{"compound": "monoclinic Na2Br (sodium bromide)", "space_group": "Pm", "system": "(111) facet", "method": "ML-r²SCAN+rVV10", "work function [eV]": 2.6}
{"compound": "rhombohedral Cd-Ga-Hg compound CdGa2Hg (11-20) surface", "space_group": "R3c", "method": "ML-r2SCAN", "work function [eV]": 4.1}
{"compound": "tetragonal Ca4Re2Nb4O13 (calcium rhenium niobium oxide)", "space_group": "I4/mmm", "system": "(001) facet", "method": "ML-r2SCAN", "work function [eV]": 2.2}
{"compound": "orthorhombic Na2Eu2H12OsPt (110) surface", "space_group": "Imma", "method": "ML-r2SCAN", "work function [eV]": 2.8}
{"compound": "RaTaW3", "space_group": "Pm-3m", "system": "(100) surface", "method": "ML-r²SCAN+rVV10", "work function [eV]": 2.4}
{"compound": "cubic Ir2TiSi (iridium titanium silicide)", "space_group": "Fm-3m", "system": "(211) facet", "method": "ML-r2SCAN", "work function [eV]": 4.3}
{"compound": "Sc4BiSbN", "space_group": "P2/c", "system": "(11-1) surface", "method": "ML-r2SCAN", "work function [eV]": 3.3}
{"compound": "hexagonal Rb2SrLa4Tl3Te9 (10-10) surface", "space_group": "P6_3/mmc", "method": "ML-r2SCAN", "work function [eV]": 3.4}